Q: What does ML-DFT-r2SCAN give for Ce10Al5Pd2Rh3W3Au2 [Imm2]?
A: The estimated band gap is 0.0 eV.

Task: estimate the ML-DFT-PBEsol result for CeIr [Cmcm].
Answer: estimated band gap 0.0 eV

Q: What does ML-DFT-PBEsol give for LaRhAgGa₂ [P4/nmm, tetragonal]?
A: The estimated band gap is 0.0 eV.

Task: estimate the ML-r²SCAN+rVV10 result for C₂₄H₂₄CdCl₂O₈ [P1̄, triclinic].
Answer: estimated band gap 3.0 eV

Q: What does ML-DFT-r2SCAN give for TiAgZn [P4/nmm, tetragonal]?
A: The estimated band gap is 0.0 eV.

Q: What does ML-DFT-r2SCAN give for CsO [Fmmm, orthorhombic]?
A: The estimated band gap is 2.1 eV.

Task: estimate the ML-r²SCAN+rVV10 result for K2SnAs2O6 [R-3m].
Answer: estimated band gap 3.3 eV

Task: estimate the ML-r²SCAN+rVV10 result for Ti₁₅TlSi₂₄Bi₃Sb₃P₆ [P4̄m2, tetragonal].
Answer: estimated band gap 0.0 eV

Task: estimate the ML-DFT-PBEsol result for Ag₄(SO₄)Se [P2₁3, cubic].
Answer: estimated band gap 0.6 eV

Task: estimate the ML-DFT-r2SCAN result for SrAu₈In₄ [I4/mmm, tetragonal].
Answer: estimated band gap 0.0 eV

Task: estimate the ML-DFT-r2SCAN result for MnNi₄Ga₃ [P4/mmm, tetragonal].
Answer: estimated band gap 0.0 eV

Q: What does ML-DFT-r2SCAN give for BaNiSn₆ [R3̄, rhombohedral]?
A: The estimated band gap is 0.0 eV.